Estimated by a model fitted to DFT

bixbyite In2O3 (Ia-3), nearest-neighbor pair of magnesium on the indium site and lanthanum on the indium site / ML-HSE06 (remark: shallow levels aren't counted) / ε(0/-1) above the valence band maximum 1.01 eV
HfO2 (Pca21), B_Hf-S_O complex / surrogate HSE06 (remark: shallow levels aren't counted) / ε(+5/+3) − E_V 1.52 eV
h-BN (P63/mmc), nearest-neighbor pair of interstitial Mn and Ta replacing a B atom / ML-estimated HSE06 (remark: shallow levels aren't counted) / +3/+2 charge-state transition energy above the VBM 1.21 eV
wurtzite AlN, N substituting for Al and one Fe atom in place of a host Al atom side by side / ML-estimated HSE06 (remark: shallow levels aren't counted) / ε(-3/-4) above the valence band maximum 5.11 eV
wurtzite BeO (P63mc), Ag on Be's site next to interstitial H / ML-estimated HSE06 (remark: shallow levels aren't counted) / transition level above valence band (+2/+1) 0.16 eV
rutile SnO2, complex of a N_O substitution and sulfur at an oxygen site / ML-estimated HSE06 (remark: shallow levels aren't counted) / +1/0 thermodynamic level (from VBM) 2.12 eV
zinc-blende GaSb, nearest-neighbor pair of silicon on the gallium site and oxygen in place of one antimony atom / ML-estimated HSE06 (remark: shallow levels aren't counted) / 0/-2 ionization level above the VBM 0.7 eV
4H-SiC, C-on-Si substitution next to the Ti_C substitutional defect / ML-predicted HSE06 (remark: shallow levels aren't counted) / +2/+1 ionization level above the VBM 0.54 eV
zinc-blende GaAs, C on As's site next to interstitial Cr / ML-predicted HSE06 (remark: shallow levels aren't counted) / ε(0/-1) − E_V 1.34 eV
InGaZnO4 (P2/m), Lu substituting for In as a nearest neighbour of W substituting for Zn, an ordered alloy / ML-predicted HSE06 (remark: shallow levels aren't counted) / location of ε(+2/+1) above the valence band edge 2.72 eV
wurtzite GaN (P63mc), Li on Ga's site next to Sn on Ga's site / surrogate HSE06 (remark: shallow levels aren't counted) / transition level above valence band (0/-1) 0.79 eV
monoclinic ZrO2 (P21/c), complex of Al at a Zr site and W on the Zr site / ML-estimated HSE06 (remark: shallow levels aren't counted) / transition level above valence band (+2/+1) 0.53 eV
rutile TiO2 (P42/mnm), Al on Ti's site next to As on O's site / surrogate HSE06 (remark: shallow levels aren't counted) / transition level above valence band (+6/+4) 1.07 eV
orthorhombic Si2N2O, F_O-Se_O pair / surrogate HSE06 (remark: shallow levels aren't counted) / ε(+1/-1) referenced to the valence band edge 3.76 eV
Hf0.5Zr0.5O2 in hafnia's polar orthorhombic form, with Hf and Zr in alternate (001) planes, P_Zr-O_i complex / ML-HSE06 (remark: shallow levels aren't counted) / -1/-3 level relative to the VBM 4.58 eV
α-quartz SiO2, Cu_i-Li_i pair / ML-predicted HSE06 (remark: shallow levels aren't counted) / energy of the +3/+2 transition above the valence band top 0.89 eV
c-Si, substitutional S on the Si site immediately neighbouring B on the Si sublattice / estimated HSE06 (remark: shallow levels aren't counted) / location of ε(+1/0) above the valence band edge 0.84 eV
β-Si3N4, Hf_Si substitution paired with interstitial manganese / ML-HSE06 (remark: shallow levels aren't counted) / thermodynamic +2/+1 level above the valence band 1.58 eV